Formula, Functional, Remark, Result
"ZnSSe (25% Se)/In0.0625Al0.125Ga0.8125P heterojunction, strained to GaAs (001)", ML-HSE06 + SOC, this method failed a lab check, valence band offset (ZnS0.75Se0.25 relative to In0.0625Al0.125Ga0.8125P) -0.78 eV
"InAlAs (75% In)/In0.3125Ga0.6875As0.3125Sb0.6875 heterojunction, strained to GaSb (001)", ML-HSE06 + SOC, this method failed a lab check, valence band offset (In0.75Al0.25As relative to In0.3125Ga0.6875As0.3125Sb0.6875) -0.52 eV
"AlGaN (68.75% Al)/ZnO heterojunction, strained to ZnO (10−10)", ML-HSE06 + SOC, this method failed a lab check, valence band offset (Al0.6875Ga0.3125N relative to ZnO) -0.33 eV
"InAlAs (62.5% In)/GaP heterojunction, strained to InP (001)", ML-HSE06 + SOC, this method failed a lab check, valence band offset (In0.625Al0.375As relative to GaP) -0.11 eV
Al0.625Ga0.375P/Al0.5625Ga0.4375As0.6875P0.3125 on AlAs0.875Sb0.125(001), ML-HSE06 + SOC, this method failed a lab check, valence band offset (Al0.625Ga0.375P relative to Al0.5625Ga0.4375As0.6875P0.3125) -0.23 eV
Zn0.4375Cd0.5625Se0.75Te0.25/AlAs0.5Sb0.5 on InP(001), ML-HSE06 + SOC, this method failed a lab check, valence band offset (Zn0.4375Cd0.5625Se0.75Te0.25 relative to AlAs0.5Sb0.5) -0.53 eV
"AlGaN (18.75% Al)/In0.1875Al0.75Ga0.0625N heterojunction, strained to GaN (0001)", ML-HSE06 + SOC, this method failed a lab check, valence band offset (Al0.1875Ga0.8125N relative to In0.1875Al0.75Ga0.0625N) 0.14 eV
"In0.0625Al0.75Ga0.1875Sb/GaSb heterojunction, strained to InP0.5625Sb0.4375 (001)", ML-HSE06 + SOC, this method failed a lab check, valence band offset (In0.0625Al0.75Ga0.1875Sb relative to GaSb) -0.38 eV
"ZnMgSe (93.75% Zn)/AlAsP (37.5% P) heterojunction, strained to Si0.375Ge0.625 (110)", ML-HSE06 + SOC, this method failed a lab check, valence band offset (Zn0.9375Mg0.0625Se relative to AlAs0.625P0.375) -0.36 eV
"GaAs/InAlP (87.5% In) heterojunction, strained to AlAs0.375Sb0.625 (001)", ML-HSE06 + SOC, this method failed a lab check, valence band offset (GaAs relative to In0.875Al0.125P) 0.61 eV
"InAlSb (25% In)/AlSb heterojunction, strained to AlP (001)", ML-HSE06 + SOC, this method failed a lab check, valence band offset (In0.25Al0.75Sb relative to AlSb) 0.23 eV
In0.875Ga0.125As/In0.125Ga0.875As0.8125P0.1875 on In0.375Al0.625As(001), ML-HSE06 + SOC, this method failed a lab check, valence band offset (In0.875Ga0.125As relative to In0.125Ga0.875As0.8125P0.1875) 0.11 eV
"MgSSe (68.75% Se)/Hg0.5Zn0.0625Cd0.4375Te heterojunction, strained to GaAs (110)", ML-HSE06 + SOC, this method failed a lab check, valence band offset (MgS0.3125Se0.6875 relative to Hg0.5Zn0.0625Cd0.4375Te) -2.48 eV
"Al0.4375Ga0.5625As0.9375Sb0.0625/In0.0625Al0.625Ga0.3125As0.4375Sb0.5625 heterojunction, strained to InP (001)", ML-HSE06 + SOC, this method failed a lab check, valence band offset (Al0.4375Ga0.5625As0.9375Sb0.0625 relative to In0.0625Al0.625Ga0.3125As0.4375Sb0.5625) -0.22 eV
"AlPSb (50% Sb)/InP heterojunction, strained to GaAs (001)", ML-HSE06 + SOC, this method failed a lab check, valence band offset (AlP0.5Sb0.5 relative to InP) 0.38 eV
"AlGaSb (62.5% Al)/CdSTe (31.25% Te) heterojunction, strained to InAs (001)", ML-HSE06 + SOC, this method failed a lab check, valence band offset (Al0.625Ga0.375Sb relative to CdS0.6875Te0.3125) 1.06 eV
"CdMgS (6.25% Cd)/InGaP (37.5% In) heterojunction, strained to Ge (001)", ML-HSE06 + SOC, this method failed a lab check, valence band offset (Cd0.0625Mg0.9375S relative to In0.375Ga0.625P) -1.97 eV
In0.4375Ga0.5625P0.1875Sb0.8125/InAs0.25P0.375Sb0.375 on In0.375Al0.625Sb(001), ML-HSE06 + SOC, this method failed a lab check, valence band offset (In0.4375Ga0.5625P0.1875Sb0.8125 relative to InAs0.25P0.375Sb0.375) 0.26 eV
"InAlP (87.5% In)/AlGaAs (75% Al) heterojunction, strained to Ge (110)", ML-HSE06 + SOC, this method failed a lab check, valence band offset (In0.875Al0.125P relative to Al0.75Ga0.25As) 0.05 eV
GaP/GaAs0.9375Sb0.0625 on GaAs(001), ML-HSE06 + SOC, this method failed a lab check, valence band offset (GaP relative to GaAs0.9375Sb0.0625) -0.40 eV
"GaSb/ZnCdTe (12.5% Zn) heterojunction, strained to GaSb (001)", ML-HSE06 + SOC, this method failed a lab check, valence band offset (GaSb relative to Zn0.125Cd0.875Te) 0.54 eV
Si0.15625Ge0.84375/Si0.46875Ge0.53125 on Ge(001), ML-HSE06 + SOC, this method failed a lab check, valence band offset (Si0.15625Ge0.84375 relative to Si0.46875Ge0.53125) 0.17 eV
"GaSb/Al0.5Ga0.5As0.9375P0.0625 heterojunction, strained to GaAs (001)", ML-HSE06 + SOC, this method failed a lab check, valence band offset (GaSb relative to Al0.5Ga0.5As0.9375P0.0625) 1.48 eV
"In0.5Al0.375Ga0.125As/InAsP (62.5% P) heterojunction, strained to InAs0.0625P0.9375 (001)", ML-HSE06 + SOC, this method failed a lab check, valence band offset (In0.5Al0.375Ga0.125As relative to InAs0.375P0.625) 0.02 eV